Estimates, from a fitted model

# ML-estimated high-frequency dielectric constant
NiTbO3 9.9
GeP4Se8 8.5
AlTlS2 6.0
PtFeF6 3.21
Al0.62In0.38N 4.83
Ga0.86In0.14P 9.1
Mg0.95Sr0.05SiSb2 10.5
YbBrCl4 3.28